At the ML-r2SCAN+rVV10 level, the SnTe(111)/Si(111) interface (remark: this method failed a lab check) shows an ideal work of separation of 1.39 J m⁻².

At the ML-r2SCAN+rVV10 level, the PdCu₃(100)/RbLaO₂(10-14) interface, coincidence cell 2 (remark: this method failed a lab check) shows an ideal work of separation of 1.05 J m⁻².

According to ML-r2SCAN+rVV10, the TlCl(110)/GaSb(110) interface (remark: this method failed a lab check) has an ideal work of separation of 0.43 J m⁻².

According to ML-r2SCAN+rVV10, the Co₂Si(100)/Ge(100) interface (remark: this method failed a lab check) has an ideal work of separation of 3.68 J m⁻².

According to ML-r2SCAN+rVV10, the TaS₂(0001)/BaS(100) interface (remark: this method failed a lab check) has an ideal work of separation of 0.48 J m⁻².

At the ML-r2SCAN+rVV10 level, the cubic CdSe(110)/ErMg(110) interface (remark: this method failed a lab check) shows an ideal work of separation of 2.02 J m⁻².

According to ML-r2SCAN+rVV10, the SrO(100)/FeNi(100) interface, coincidence cell 3 (remark: this method failed a lab check) has an ideal work of separation of 1.43 J m⁻².

According to ML-r2SCAN+rVV10, the Ge(100)/Ca₃WO₆(010) interface (remark: this method failed a lab check) has an ideal work of separation of 1.22 J m⁻².

At the ML-r2SCAN+rVV10 level, the Al(100)/Ag₃PS₄(100) interface (remark: this method failed a lab check) shows an ideal work of separation of 1.03 J m⁻².

According to ML-r2SCAN+rVV10, the fcc Co(100)/BaAl₂O₄(0001) interface (remark: this method failed a lab check) has an ideal work of separation of 1.54 J m⁻².

According to ML-r2SCAN+rVV10, the FeF₂(110)/CsGeI₃(11-20) interface (remark: this method failed a lab check) has an ideal work of separation of 0.51 J m⁻².

At the ML-r2SCAN+rVV10 level, the SnO₂(110)/ZnP₂(001) interface (remark: this method failed a lab check) shows an ideal work of separation of 1.05 J m⁻².

According to ML-r2SCAN+rVV10, the Na₂S₅(110)/CdTe(100) interface (remark: this method failed a lab check) has an ideal work of separation of 0.32 J m⁻².

At the ML-r2SCAN+rVV10 level, the Ti(0001)/Y₂O₃(110) interface (remark: this method failed a lab check) shows an ideal work of separation of 1.98 J m⁻².

At the ML-r2SCAN+rVV10 level, Pnma TlAgTe(001) on I41/amd HfSiO4(101) (remark: this method failed a lab check) shows an ideal work of separation of 0.88 J m⁻².

At the ML-r2SCAN+rVV10 level, the CoF₂(101)/Ba₂ZrO₄(001) interface, coincidence cell 2 (remark: this method failed a lab check) shows an ideal work of separation of 0.88 J m⁻².

At the ML-r2SCAN+rVV10 level, the Cu₆Sn₅(110)/MgO(100) interface (remark: this method failed a lab check) shows an ideal work of separation of 0.65 J m⁻².

According to ML-r2SCAN+rVV10, the PrMg(100)/GeSe(100) interface (remark: this method failed a lab check) has an ideal work of separation of 2.35 J m⁻².

According to ML-r2SCAN+rVV10, the Cu₃PSe₄(110)/ZrS₃(001) interface (remark: this method failed a lab check) has an ideal work of separation of 0.27 J m⁻².

According to ML-r2SCAN+rVV10, the bcc W(110)/BaSe₃(100) interface (remark: this method failed a lab check) has an ideal work of separation of 3.02 J m⁻².

According to ML-r2SCAN+rVV10, the CaF₂(110)/Zn₂SnO₄(010) [spinel (110)] interface (remark: this method failed a lab check) has an ideal work of separation of 1.30 J m⁻².

According to ML-r2SCAN+rVV10, the LaOS(201)/BAs(100) interface, coincidence cell 2 (remark: this method failed a lab check) has an ideal work of separation of 1.52 J m⁻².

At the ML-r2SCAN+rVV10 level, the Cu₂SiS₃(010)/Cu₃TaS₄(110) interface (remark: this method failed a lab check) shows an ideal work of separation of 0.71 J m⁻².

At the ML-r2SCAN+rVV10 level, the ScPd₃(100)/Sr₂Si(010) interface (remark: this method failed a lab check) shows an ideal work of separation of 2.45 J m⁻².

At the ML-r2SCAN+rVV10 level, Pm-3m RbMnF3(111) on Fm-3m LiF(100) (remark: this method failed a lab check) shows an ideal work of separation of 0.58 J m⁻².

According to ML-r2SCAN+rVV10, F-43m GaSb(100) on Fm-3m Ba2MgWO6(100) (remark: this method failed a lab check) has an ideal work of separation of 1.05 J m⁻².

At the ML-r2SCAN+rVV10 level, the LaGa₂(0001)/tetragonal ZrO₂(100) interface (remark: this method failed a lab check) shows an ideal work of separation of 1.70 J m⁻².

According to ML-r2SCAN+rVV10, Cmcm CrB(111) on P63/mcm Zr5Ge3(10-10) (remark: this method failed a lab check) has an ideal work of separation of 4.29 J m⁻².

According to ML-r2SCAN+rVV10, the PdCoO₂(01-12)/FeAs₂(101) interface (remark: this method failed a lab check) has an ideal work of separation of 1.94 J m⁻².

At the ML-r2SCAN+rVV10 level, the WO₃(001)/Li₂Te(110) interface, coincidence cell 2 (remark: this method failed a lab check) shows an ideal work of separation of 0.69 J m⁻².

At the ML-r2SCAN+rVV10 level, the Cu₃Ge(100)/NaF(100) interface (remark: this method failed a lab check) shows an ideal work of separation of 0.34 J m⁻².

According to ML-r2SCAN+rVV10, the ZnIn₂Se₄(100)/MgCN₂(01-12) interface (remark: this method failed a lab check) has an ideal work of separation of 0.19 J m⁻².